Within ML-r2SCAN, Ca2GeSi3O10 in P2_1 (at 300 K) is found to have a % of heat-carrying phonon scattering from 4ph processes of 15.7.

Cu2ZnSiSnSe3 in P21 (at 300 K) was studied in ML-r2SCAN, where its % of heat-carrying phonon scattering from 4ph processes equals 12.8.

Ca3PtSe2 in C2/m (at 300 K) was studied in ML-r²SCAN+rVV10, where its % of heat-carrying phonon scattering from 4ph processes equals 8.2.

Within ML-r²SCAN+U, Ba3InSbO7 in I4mm (at 300 K) is found to have a % of heat-carrying phonon scattering from 4ph processes of 13.2.